InH in Fm-3m, neutral H vacancy, H-rich | ML-r²SCAN | E_f: 0.03 eV
Pd4InSe8 in No. 216, neutral vacancy on the selenium sublattice (VSe), Se-rich conditions | ML-r²SCAN | E_f: 1.22 eV
BaPt3In2 in No. 191, neutral vacancy on the barium sublattice (VBa), Ba-rich conditions | ML-r²SCAN | E_f: 3.40 eV
MoS3 in No. 5, neutral vacancy on the sulfur sublattice (VS), S-rich conditions | ML-r²SCAN | E_f: 1.39 eV
RuAuSe in No. 8, neutral vacancy on the ruthenium sublattice (VRu), Ru-rich conditions | ML-r²SCAN | E_f: 0.84 eV
CaGeN2 in I-42d, neutral N vacancy, N-rich | ML-r²SCAN | E_f: 2.85 eV
Ca2CN in No. 12, neutral vacancy on the nitrogen sublattice (VN), N-rich conditions | ML-r²SCAN | E_f: 3.05 eV
BiInO3 in No. 14, neutral vacancy on the oxygen sublattice (VO), O-rich conditions | ML-r²SCAN | E_f: 3.77 eV
KAg3GaTi3O12 in No. 11, neutral vacancy on the oxygen sublattice (VO), O-rich conditions | ML-r²SCAN | E_f: 0.10 eV
LuGaO3 in No. 185, neutral vacancy on the gallium sublattice (VGa), Ga-rich conditions | ML-r²SCAN | E_f: 8.94 eV
TaMn2Ga5 in No. 139, neutral vacancy on the gallium sublattice (VGa), Ga-rich conditions | ML-r²SCAN | E_f: 0.74 eV
Mg3V2O8 in No. 64, neutral vacancy on the vanadium sublattice (v_V), V-rich conditions | ML-r²SCAN | E_f: 13.24 eV
Sr2Ta7Nb14Au in No. 108, neutral vacancy on the tantalum sublattice (VTa), Ta-rich conditions | ML-r²SCAN | E_f: 2.69 eV
Tm5Ni2Bi in No. 140, neutral vacancy on the nickel sublattice (VNi), Ni-rich conditions | ML-r²SCAN | E_f: 1.45 eV
Lu4In2O9 in No. 165, neutral vacancy on the oxygen sublattice (VO), O-rich conditions | ML-r²SCAN+rVV10 | E_f: 5.43 eV
PtSc12 in No. 204, neutral vacancy on the platinum sublattice (VPt), Pt-rich conditions | ML-r²SCAN | E_f: 4.11 eV
Li4SrAl in No. 63, neutral vacancy on the aluminum sublattice (VAl), Al-rich conditions | ML-r²SCAN | E_f: 1.00 eV
InZr3Ir2 in P63/mmc, neutral Ir vacancy, Ir-rich | ML-r²SCAN | E_f: 2.63 eV
Ba2Au3Ga5 in No. 72, neutral vacancy on the gold sublattice (VAu), Au-rich conditions | ML-r²SCAN | E_f: 1.34 eV
Li3Zn2NbO6 in No. 70, neutral vacancy on the oxygen sublattice (VO), O-rich conditions | ML-HSE | E_f: 5.21 eV
Hf12ZrN7 in No. 148, neutral vacancy on the zirconium sublattice (VZr), Zr-rich conditions | ML-r²SCAN | E_f: 3.83 eV
MgCr2Se4 in No. 227, neutral vacancy on the selenium sublattice (VSe), Se-rich conditions | ML-r²SCAN | E_f: 3.35 eV
Mn6Ga4Mo15W3 in P4/mmm, neutral Mo vacancy, Mo-rich | ML-r²SCAN | E_f: 1.51 eV
BaGeO3 in No. 148, neutral vacancy on the barium sublattice (VBa), Ba-rich conditions | ML-r²SCAN | E_f: 8.87 eV
Ti2PoO6 in No. 12, neutral vacancy on the titanium sublattice (VTi), Ti-rich conditions | ML-r²SCAN | E_f: 12.76 eV
RbAsO2F2 in No. 62, neutral vacancy on the rubidium sublattice (VRb), Rb-rich conditions | ML-r²SCAN | E_f: 6.87 eV
KY2CuSe4 in No. 63, neutral vacancy on the potassium sublattice (VK), K-rich conditions | ML-r²SCAN+rVV10 | E_f: 3.06 eV
LiTaTe3 in No. 63, neutral vacancy on the lithium sublattice (VLi), Li-rich conditions | ML-r²SCAN | E_f: 1.73 eV
AgMn2InTe4 in No. 121, neutral vacancy on the indium sublattice (VIn), In-rich conditions | ML-r²SCAN+rVV10 | E_f: 3.20 eV
MgTiPdIn in No. 99, neutral vacancy on the magnesium sublattice (VMg), Mg-rich conditions | ML-r²SCAN | E_f: 1.26 eV
Ta2WSi2 in No. 127, neutral vacancy on the tungsten sublattice (VW), W-rich conditions | ML-r²SCAN | E_f: 0.64 eV
MgCu2Ge in No. 63, neutral vacancy on the copper sublattice (VCu), Cu-rich conditions | ML-r²SCAN | E_f: 0.35 eV